Estimates from a network trained on simulations for known or invented materials:

melt-quenched amorphous Ga₁₂Ge₁₂Sb₁₆Te₆₀ | an ML model of a learned potential | mass per unit volume: 5.6 g/cm3